Output of a DFT surrogate.

Task: estimate the ML-r²SCAN+rVV10 with HSE06 band edges result for NaErS2(10-14) (R-3m) covered by Rb2Se(111) (Fm-3m) (remark: 4f levels left out).
Answer: valence band offset (Rb2Se relative to NaErS2) 0.9 eV